Approximate values: calculated results with some random noise added.

At the approximate r2SCAN meta-GGA level, the upper bound on the migration barrier (in all three dimensions) for interstitial Zn diffusion in α-quartz silicon dioxide (doubly positive) is 1.2 eV.
The approximate HSE06+SOC data give the hole barrier from the first layer into the second for InAs0.1875P0.75Sb0.0625/Zn0.75Cd0.25S0.4375Te0.5625 on InP(110) as 0.20 eV.
With approximate r2SCAN meta-GGA, the top of the highest hop in which the guest moves for diffusion of Ag-site Ru via Ag vacancies in fcc elemental silver is 0.85 eV.
The metastable transition level below conduction band (0/-1) obtained with approximate HSE06 hybrid DFT for a substitutional Si impurity at the Sc site neighboring a substitutional Si impurity at the Sc site in C-type scandium(III) oxide is about 0.29 eV.
We consider interstitial Na at the Si$_{0.5}$Ge$_{0.5}$/Si(110) interface (0.6·10¹⁴ at./cm²) (remark: the alloy is an ordered stand-in), for which the approximate r2SCAN meta-GGA segregation energy (from the interior of Si) is -0.27 eV.
Entry for Si$_{0.75}$Ge$_{0.25}$ on (001) Si with Sn substitution for either Ge or Si at the interface (0.42·10¹⁴ at./cm²) (remark: the alloy is an ordered stand-in): approximate r2SCAN meta-GGA segregation energy (from the interior of Si) = about -0.08 eV.
The transition level above valence band (0/-1) obtained with approximate HSE06 hybrid DFT for substitutional S neighboring substitutional As in C (carbon) (#227) (remark: As_C–S_C(0) has rearranged away from the named sites; the host may rearrange around As_C–S_C(0); As_C–S_C(-1) has rearranged away from the named sites; the host may rearrange around As_C–S_C(-1)) is about 3.60 eV.
